Output of a DFT surrogate for real and hypothetical materials

According to ML-r2SCAN+D3, amorphous Te-Sb-As-S-Si (26 at.% Sb, 20 at.% As, 12 at.% S and 5 at.% Si, balance Te) (remark: a learned potential made the glass) has a form. energy of 0.0 eV per atom.
At the ML-r2SCAN level, amorphous silicon lanthanum tantalum oxide (La/(Si+La+Ta) = 0.27, Ta/(Si+La+Ta) = 0.23) (remark: a learned potential made the glass) shows a form. energy of -3.2 eV per atom.
According to ML-r2SCAN, amorphous SiMgON (23.5 at.% Si, 17.7 at.% Mg, 47 at.% O and 11.8 at.% N) (remark: a learned potential made the glass) has a form. energy of -2.5 eV per atom.
According to ML-r2SCAN+D3, amorphous Ge27As8Ga65 (remark: a learned potential made the glass) has a form. energy of -0.4 eV per atom.
According to ML-r2SCAN+D3, amorphous S-Ge-Si (26 at.% Ge and 14 at.% Si, balance S) (remark: a learned potential made the glass) has a form. energy of -0.4 eV per atom.
At the ML-r2SCAN level, amorphous silicon magnesium yttrium oxide (Mg/(Si+Mg+Y) = 0.18, Y/(Si+Mg+Y) = 0.07) (remark: a learned potential made the glass) shows a form. energy of -3.0 eV per atom.
According to ML-r2SCAN, amorphous Mg50Si41Y9 oxynitride with 35% N (remark: a learned potential made the glass) has a form. energy of -2.3 eV per atom.
According to ML-r2SCAN, amorphous Ti72Si28 oxynitride with 34% N (remark: a learned potential made the glass) has a form. energy of -2.2 eV per atom.
At the ML-r2SCAN+D3 level, amorphous Se-Ge-Si-Sb (27 at.% Ge, 20 at.% Si and 13 at.% Sb, balance Se) (remark: a learned potential made the glass) shows a form. energy of -0.1 eV per atom.
At the ML-r2SCAN+D3 level, amorphous Se-Sb-Si (28 at.% Sb and 8 at.% Si, balance Se) (remark: a learned potential made the glass) shows a form. energy of -0.2 eV per atom.
At the ML-r2SCAN level, amorphous Ta oxynitride with 40% N (remark: a learned potential made the glass) shows a form. energy of -2.0 eV per atom.
According to ML-r2SCAN+D3, amorphous As-S-Ga-Se (26 at.% S, 25 at.% Ga and 18 at.% Se, balance As) (remark: a learned potential made the glass) has a form. energy of -0.3 eV per atom.